Estimates for ideal, clean interfaces

We ran ML-r2SCAN+rVV10 on cubic V$_3$Si(111) on trigonal Pd$_3$P$_2$S$_8$(0001) (remark: this method failed a lab check: work of separation) and found that its work of separation is 3.27 J/m².